## potassium metagallate (KGaO2) [R-3m], native potassium interstitial (K(i))
ML-r2SCAN with HSE06 band edges results
remark: further charges may be stable
(+1/0) donor level below the conduction band: 0.0 eV

## cubic antiperovskite Li3OI, carbon atom occupying an oxygen lattice site (C(O))
ML-DD-RSH-CAM results
remark: further charges may be stable
(+1/0) donor level below the conduction band: 3.6 eV

## V3LaO9 [P21/m], germanium atom occupying a vanadium lattice site (Ge(V))
ML-r2SCAN with HSE06 band edges results
remark: further charges may be stable
(+1/0) donor level below the conduction band: 3.2 eV

## Al2CS [P-4m2], fluorine atom occupying a sulfur lattice site (F(S))
ML-DD-RSH-CAM results
remark: further charges may be stable
(+1/0) donor level below the conduction band: 0.0 eV

## SnCa2S4 [I-42d], fluorine atom occupying a sulfur lattice site (F(S))
ML-HSE06 results
remark: further charges may be stable
(+1/0) donor level below the conduction band: 1.5 eV

## Ag₂O₃ [Fdd2, No. 43], Tm incorporated on the Ag sublattice
ML-DD-RSH-CAM results
remark: further charges may be stable; 4f levels left out
(+1/0) donor level below the conduction band: 0.9 eV

## SrCdMn2Se3S [Cm], phosphorus atom occupying a sulfur lattice site (P(S))
ML-HSE06 results
remark: further charges may be stable
(+1/0) donor level below the conduction band: 2.1 eV

## C19H20O [Cmc21], nitrogen atom occupying an oxygen lattice site (N(O))
ML-r2SCAN+rVV10 with HSE06 band edges results
remark: further charges may be stable
(+1/0) donor level below the conduction band: 4.5 eV